Machine-learning estimates (not calculations)

crystal & symmetry & functional & longitudinal sound velocity v$_{L}$ [km s⁻¹] \\
\hline
CeH2CP2O6 & P-1 & ML-r²SCAN & 4.8 \\
Nb$_{6}$MoMn & I4/mmm, No. 139 & ML-r²SCAN & 5.3 \\
Hf$_{3}$CoV$_{2}$Al$_{3}$ & R3m, No. 160 & ML-r²SCAN & 5.2 \\
Nb4Co4SiP2Pt2 & Amm2 & ML-r²SCAN & 6.0 \\
Ca$_{5}$NbSb$_{2}$ & P$\bar{4}$m2, No. 115 & ML-r²SCAN & 4.5 \\
magnesium molybdate & C2/c, No. 15 & ML-r²SCAN & 5.5 \\
In5Sn3 & P63/mcm & ML-r²SCAN & 2.8 \\
La2ZnRuSi2 & P-6m2 & ML-r²SCAN & 4.7 \\
NaCd$_{2}$AlS$_{4}$ & I$\bar{4}$2m, No. 121 & ML-r²SCAN & 4.5 \\
CaZnSc$_{3}$ & I$\bar{4}$m2, No. 119 & ML-r²SCAN & 5.2 \\
Mg$_{2}$NbN$_{3}$ & P2$_{1}$/c, No. 14 & ML-r²SCAN & 8.6 \\
In3RhS6 & Fdd2 & ML-r²SCAN & 4.3 \\
Ga$_{2}$Se$_{2}$S & Cc, No. 9 & ML-r²SCAN & 3.8 \\
Y$_{3}$NiRu$_{2}$ & Cmmm, No. 65 & ML-r²SCAN & 4.8 \\
Mo$_{3}$Cu$_{3}$B$_{4}$ & Amm2, No. 38 & ML-r²SCAN & 7.3 \\
Ho2CuS & Cmcm & ML-r2SCAN+rVV10 & 4.1 \\